Estimates from a network trained on simulations for possibly hypothetical materials (not simulated directly).

According to ML-r2SCAN+rVV10, a Pd(111) contact to ML InSe has an unrelaxed W_sep of 1.16 J m⁻². According to ML-r2SCAN, a-HfO2 with an Y3Nb overlayer, interfacial oxygen 4.5 nm⁻² (remark: a learned potential made the glass) has a rigid work of separation of 3.78 J m⁻². According to ML-r2SCAN, the (10-10) surface of Ti3H2Se3 in P-62m has a surface formation energy of 0.84 J m⁻². According to ML-r2SCAN, the (210) surface of SnPdCa in Pnma, orthorhombic has a work function φ of 3.54 eV.